# ML estimates

CuIr₂S₄ (Fd3̄m) | ML-DFT (r2SCAN) | average linear thermal expansion coefficient at room temperature: 7.7 ppm/°C
Ba₂NO₃Os (Cmcm) | ML-r²SCAN, quasi-harmonic to first order | average linear CTE at room temperature (r2SCAN): 9.3 ppm/°C
copper cadmium tin sulfide (I4̄2m) | ML-DFT (r2SCAN) | average linear thermal expansion coefficient at room temperature: 9.1 ppm/°C
Au₁₂Pd₅Pt₂Te₅ (Cmcm) | ML-r²SCAN, quasi-harmonic to first order | average linear CTE at room temperature (r2SCAN): 13.7 ppm/°C
Cu₃Hf₂O₁₈Sc₄Te₃ (I4₁/amd) | ML-DFT (r2SCAN) | average linear thermal expansion coefficient at room temperature: 7.9 ppm/°C
Lu3AuC (Pm-3m) | ML-r²SCAN, quasi-harmonic to first order | average linear CTE at room temperature (r2SCAN): 8.8 ppm/°C
Be₃Mg₅O₈ (P4/mmm) | ML-r²SCAN, quasi-harmonic to first order | average linear CTE at room temperature (r2SCAN): 9.6 ppm/°C
Ba₂Se₃ (I4̄m2) | ML-r²SCAN+rVV10 | average linear thermal expansion coefficient at room temperature: 19.8 ppm/°C
CaNi₃O₆ (R3̄) | ML-r²SCAN, quasi-harmonic to first order | average linear CTE at room temperature (r2SCAN): 6.8 ppm/°C
Ta3Ir (P-1) | ML-r²SCAN, quasi-harmonic to first order | average linear CTE at room temperature (r2SCAN): 5.5 ppm/°C
In₃La₄Si (Pmm2) | ML-DFT (r2SCAN) | average linear thermal expansion coefficient at room temperature: 11.5 ppm/°C
Al7TaN8 (Fm-3m) | ML-DFT (r2SCAN) | average linear thermal expansion coefficient at room temperature: 7.4 ppm/°C
W2Mn3Fe (R-3m) | ML-r²SCAN, quasi-harmonic to first order | average linear CTE at room temperature (r2SCAN): 7.4 ppm/°C
SbScTe2 (P3m1) | ML-r²SCAN+rVV10, quasi-harmonic to first order | average linear CTE at room temperature (r2SCAN): 12.0 ppm/°C
Na3AlO2 (P-3m1) | ML-DFT (r2SCAN) | average linear thermal expansion coefficient at room temperature: 27.4 ppm/°C
GaO₇ScTi₂ (Pm) | ML-DFT (r2SCAN) | average linear thermal expansion coefficient at room temperature: 5.7 ppm/°C
AlPSi₆ (R3m) | ML-r²SCAN+rVV10, quasi-harmonic to first order | average linear CTE at room temperature (r2SCAN): 2.9 ppm/°C
Ir6Zn2Bi (Imm2) | ML-r²SCAN, quasi-harmonic to first order | average linear CTE at room temperature (r2SCAN): 8.8 ppm/°C
Al₉Ir₂La (I4₁/amd) | ML-r²SCAN, quasi-harmonic to first order | average linear CTE at room temperature (r2SCAN): 10.7 ppm/°C
LaYHf2Se7 (Pca21) | ML-r²SCAN+rVV10, quasi-harmonic to first order | average linear CTE at room temperature (r2SCAN): 10.5 ppm/°C
Ca₂Hf₇O₁₆ (P6₃/m) | ML-DFT (r2SCAN) | average linear thermal expansion coefficient at room temperature: 8.3 ppm/°C
B₂CaHfO₆ (Cmmm) | ML-DFT (r2SCAN) | average linear thermal expansion coefficient at room temperature: 5.1 ppm/°C
CdCs₂F₆Hg (Fm3̄m) | ML-r²SCAN, quasi-harmonic to first order | average linear CTE at room temperature (r2SCAN): 13.0 ppm/°C
Fe₂In₃La₃O₁₀Y₂ (P6₃/mmc) | ML-r²SCAN, quasi-harmonic to first order | average linear CTE at room temperature (r2SCAN): 9.4 ppm/°C